Wherever a method is named below, the value is a machine-learned estimate of what it would give, not a calculation or measurement. Some random noise has been added.

The short answer is that the ML-estimated HSE06 hybrid DFT binding energy (neutral pair from neutral constituents, positive = bound) for a vacancy of Se next to F on Se's site in zinc-blende ZnSe (F-43m) is about 1.1 eV.
System: the F_{P}–Clᵢ center in InP; functional: ML-estimated HSE06 hybrid DFT; binding energy of the complex (positive if bound) for neutral pair from neutral constituents: 3.8 eV.
Property: complex binding energy (sum of the two neutral formation energies minus that of the neutral pair); system: zinc substituting for Te and the V_Mo defect on neighbouring sites in MoTe2 monolayer; ML-estimated HSE06 hybrid DFT value: about 2.02 eV.
Checked the ML-estimated HSE06 hybrid DFT binding energy of the complex (neutral defects, energy released on pairing) for Bi on C's site next to interstitial Mn in 3C-SiC (F-43m) and got 0.1 eV.
ML-estimated HSE06 hybrid DFT E_bind (neutral pair from neutral constituents, positive = bound) for In on Zn's site next to interstitial S in wurtzite ZnO (P63mc): about 2.08 eV.
The ML-estimated HSE06 hybrid DFT functional places the binding energy (positive if they attract) (between neutral defects) for P_{O}-W_{Ge} in rutile GeO2 (P42/mnm) at 0.3 eV.
Using ML-estimated HSE06 hybrid DFT, we find that the association energy for neutral pair from neutral constituents (energy released on pairing) for the (Ba_{Al}–Ca_{Al}) defect complex in AlN is 0.1 eV.
If you need the binding energy of the complex (energy cost of separating the pair) for neutral pair from neutral constituents for the F–Na complex (F_{O}–Na_{Si}) in zirconium orthosilicate (I41/amd, #141), ML-estimated HSE06 hybrid DFT gives 6.06 eV.
For a vacancy of O next to Cd on Mg's site in MgO (Fm-3m), the ML-estimated HSE06 hybrid DFT binding energy for neutral defects (> 0 is attractive) is about 1.8 eV.
We consider the sodium-sulfur pair (Na(Mo)–S(i)) in 2H-molybdenum(IV) sulfide, for which the ML-estimated HSE06 hybrid DFT binding energy of the complex (neutral pair from neutral constituents, energy released on pairing) is 1.3 eV.
Next is the Br_O–Fe_i pair in tetragonal strontium titanate, where ML-estimated HSE06 hybrid DFT puts the binding energy (positive if they attract) (between neutral defects) at about -0.54 eV.
For a system consisting of Cl_i–N_i in α-SnO, the ML-estimated HSE06 hybrid DFT binding energy (positive if they attract) (between neutral defects) is 1.0 eV.
The binding energy (positive if they attract) (between neutral defects) obtained with ML-estimated HSE06 hybrid DFT for Cl on P's site next to Ta on In's site in zinc-blende InP (F-43m) is 0.2 eV.
The ML-estimated HSE06 hybrid DFT data give the binding energy of the complex (energy cost of separating the pair) for neutral pair from neutral constituents for a vacancy of O next to Sr on Zr's site in ZrSiO4 (I41/amd) as about 6.9 eV.
For the first-neighbour pair formed by vanadium occupying one W site and one sulfur atom in place of a host Se atom in WSe2 monolayer, we find the ML-estimated HSE06 hybrid DFT pairing energy (isolated neutral defects minus neutral pair, positive if bound) to be 0.9 eV.
With exchange and correlation described by ML-estimated HSE06 hybrid DFT, the binding energy Eb for neutral pair from neutral constituents (isolated defects minus complex) for substitutional antimony on the oxygen site neighboring an interstitial carbon atom (Sb_O–C_i) in rutile (TiO2) is -0.9 eV.
For Na on Ga's site next to interstitial F in CuAu-I ordered InGaAs2 (P-4m2, an ordered alloy), the ML-estimated HSE06 hybrid DFT pair binding energy for neutral defects (energy cost of separating the pair) is about 0.83 eV.
